Crystal & Symmetry & Functional & Minimum Drude plasma frequency over polarization directions [eV] \\
\hline
La4Rh3Ru & Pmm2 & ML-r2SCAN & 2.56 \\